Formula; Symmetry; System; Functional; Remark; Result
amorphous Ta63Al33Sr4 oxide; -; -; ML-r2SCAN+rVV10; a learned potential made the glass; gravimetric density 6.4 g/cm3
monoclinic AgGa2Al3; C2/m; -; ML-HSE06 hybrid DFT; -; predicted band gap Eg 0.0 eV
trigonal Ba3MgGe2O8(11-20) surface; P-3m1; -; ML-r2SCAN meta-GGA; -; ionization energy 6.0 eV
Ta5B6 on AlGaSb2(001); -; -; ML-r2SCAN with HSE06 band edges; this method failed a lab check; electron injection barrier 0.5 eV
triclinic LaNdAl2O6(001) surface; P1; -; ML-r2SCAN meta-GGA; -; surface energy 1.6 J/m2
orthorhombic dicalcium lead tetraoxide (Ca2PbO4); Pbam; -; ML-r2SCAN, quasi-harmonic to first order; -; direction-averaged linear expansion coefficient αL(300 K) computed with the r2SCAN functional 11 ×10⁻⁶ K⁻¹
triclinic ordered MgSe0.6S0.4; P-1; -; ML-r2SCAN meta-GGA; -; clamped-ion permittivity ε∞ computed with the r2SCAN functional 5.4
orthorhombic Ba2PdAs6(100) surface; Cmce; -; ML-r2SCAN meta-GGA; -; E_vac − EF 3.8 eV
amorphous Ge21Te44Se35; -; -; ML-r2SCAN meta-GGA; a learned potential made the glass; ε(0) 16
orthorhombic Mn3Zn2Ir15O30; Cmmm; T = 300 K; ML-r2SCAN meta-GGA; -; monoisotopic lattice thermal conductivity 17 W/(m K)
Cr3Ge/H-terminated diamond (111) contact; -; -; ML-r2SCAN with HSE06 band edges; this method failed a lab check; electron injection barrier 4.8 eV
melt-quenched amorphous Ga0.11Se0.68S0.21; -; -; ML-r2SCAN+D3; a learned potential made the glass; formation energy E_f -0.1 eV per atom
ZnCO3; R-3c; interstitial H; ML-r2SCAN with HSE06 band edges; further charges may be stable; (0/−) level relative to the valence band maximum 3.6 eV
Pm-3m HoMg(100) on Pm-3m CoGa(111); -; -; ML-r2SCAN+rVV10; this method failed a lab check; W_sep 4.0 J/m2
Cs5NiAs2; Cmcm; -; ML-HSE06 hybrid DFT; -; predicted band gap Eg 0.6 eV
trigonal K6Ce18Nd5Sb4Te28(0001) surface; P-31m; -; ML-r2SCAN+rVV10; -; E_vac − EF 1.6 eV
tetragonal NaLaAl4Si4; P4/mmm; -; ML-r2SCAN meta-GGA; -; K0 60 GPa
NaCl-type LiI (100) on cubic InSb (110); -; -; ML-r2SCAN+rVV10; this method failed a lab check; W_sep 0.2 J/m2
monoclinic V2B5(31-1) surface; C2/m; -; ML-r2SCAN meta-GGA; -; E_vac − EF 4.7 eV
a-Al0.8Sc0.2O1.5/4H-SiC; -; -; ML-r2SCAN with hybrid band edges; "a learned potential made the glass; this method failed a lab check"; electron barrier height 1.1 eV
hexagonal Be (0001)/hexagonal WS2 (0001); -; -; ML-r2SCAN+rVV10 with HSE06 band edges; this method failed a lab check; electron injection barrier 1.2 eV
Al0.625Ga0.375P0.375Sb0.625/In0.5625Ga0.4375As interface (substrate: InP(110)); -; -; ML-HSE06 with spin–orbit coupling; this method failed a lab check; conduction band offset Ec(In0.5625Ga0.4375As) − Ec(Al0.625Ga0.375P0.375Sb0.625) -0.9 eV
monoclinic RuPSe; P2_1/c; Br substitutional on Se; ML-HSE06 hybrid DFT; further charges may be stable; (+/0) level relative to the valence band maximum 0.4 eV
triclinic C12H12N4O4Zn(1-10) surface; P-1; -; ML-r2SCAN+rVV10; -; surface energy 0.2 J/m2
cubic AgTe2Se4; Fd-3m; -; ML-r2SCAN+rVV10; -; formation energy from the elements 0.0 eV per atom
tetragonal Sr2Li6MgGa2Ag; I4_1md; -; ML-r2SCAN meta-GGA; -; ρ(300 K) 30 μΩ·cm
La2Sc3Al3O12; Pnnm; La vacancy; ML-DD-RSH-CAM; further charges may be stable; (+/0) level relative to the valence band maximum 1.8 eV
Rh2Si/c-BN (001) contact; -; -; ML-r2SCAN with HSE06 band edges; this method failed a lab check; electron injection barrier 3.4 eV
melt-quenched amorphous Ge0.18Si0.29As0.11Se0.1S0.32; -; -; ML-HSE06 hybrid DFT; a learned potential made the glass; predicted band gap (tail states excluded) 2.2 eV
orthorhombic sodium monouranate (Na2UO4); Pnma; -; ML-r2SCAN meta-GGA; without LO-TO splitting; top zone-centre optical mode 775 cm⁻¹
amorphous Sc66Si34 oxynitride with 54% N; -; -; ML-r2SCAN with HSE06's shift; "a learned potential made the glass; this method failed a lab check"; predicted optical band gap Eg from the Tauc plot 3.8 eV
orthorhombic Al2V10Fe10CoSi13(110) surface; Imm2; -; ML-r2SCAN meta-GGA; -; E_vac − EF 4.5 eV